{"formula": "ZnGa2Se4", "sg": "I-4, #82", "case": "sulfur interstitial, Δμ at the growth limit of lowest defect ΔHf", "xc": "ML-r2SCAN with HSE06 band edges", "remark": "further charges may be stable", "formation energy with Fermi level in mid gap [eV]": 2.06}
{"formula": "Rb2PdO2", "sg": "Immm, #71", "case": "palladium interstitial, Δμ at the growth limit of lowest defect ΔHf", "xc": "ML-r2SCAN with HSE06 band edges", "remark": "further charges may be stable", "formation energy with Fermi level in mid gap [eV]": 3.12}
{"formula": "MgCd4Te5", "sg": "R3m, #160", "case": "lithium replacing magnesium, Δμ at the growth limit of lowest defect ΔHf", "xc": "ML-r2SCAN+rVV10 with HSE06 band edges", "remark": "further charges may be stable", "formation energy with Fermi level in mid gap [eV]": 0.13}
{"formula": "Sn2SeS4", "sg": "P21/c", "case": "interstitial S, in the growth that favours it most", "xc": "ML-r2SCAN+rVV10 with HSE06 band edges", "remark": "further charges may be stable", "formation energy with Fermi level in mid gap [eV]": 0.74}
{"formula": "Y2TiO5", "sg": "Pnma, #62", "case": "hydrogen interstitial", "xc": "an ML model of the study of a defect (r2SCAN, against HSE06's band edges)", "remark": "further charges may be stable", "defect's formation energy in mid-gap, under the growth that favours it [eV]": 0.64}
{"formula": "Mg2HgZnSe4", "sg": "I-42m", "case": "Al on Mg's site, in the growth that favours it most", "xc": "ML-r2SCAN+rVV10 with HSE06 band edges", "remark": "further charges may be stable", "formation energy with Fermi level in mid gap [eV]": -0.22}
{"formula": "Li2CdCl4", "sg": "Imma, #74", "case": "gold interstitial", "xc": "an ML model of the study of a defect (r2SCAN, against HSE06's band edges)", "remark": "further charges may be stable", "defect's formation energy in mid-gap, under the growth that favours it [eV]": 1.61}
{"formula": "Na2CuAsSe2S2", "sg": "C2, #5", "case": "selenium vacancy, Δμ at the growth limit of lowest defect ΔHf", "xc": "ML-r2SCAN with HSE06 band edges", "remark": "further charges may be stable", "formation energy with Fermi level in mid gap [eV]": 0.80}
{"formula": "Ca2ZnWO6", "sg": "C2/m", "case": "Mg on Zn's site, in the growth that favours it most", "xc": "ML-r2SCAN with HSE06 band edges", "remark": "further charges may be stable", "formation energy with Fermi level in mid gap [eV]": -0.04}
{"formula": "Zn4BeS5", "sg": "I-4m2, #119", "case": "nitrogen replacing sulfur, Δμ at the growth limit of lowest defect ΔHf", "xc": "ML-r2SCAN with HSE06 band edges", "remark": "further charges may be stable", "formation energy with Fermi level in mid gap [eV]": 1.56}
{"formula": "BaZnSbF", "sg": "P-1, #2", "case": "zinc antisite on the barium site, Δμ at the growth limit of lowest defect ΔHf", "xc": "ML-r2SCAN with HSE06 band edges", "remark": "further charges may be stable", "formation energy with Fermi level in mid gap [eV]": 1.91}
{"formula": "Y2O2Te", "sg": "I4/mmm, #139", "case": "dysprosium replacing yttrium, Δμ at the growth limit of lowest defect ΔHf", "xc": "ML-r2SCAN with HSE06 band edges", "remark": "further charges may be stable", "formation energy with Fermi level in mid gap [eV]": -0.01}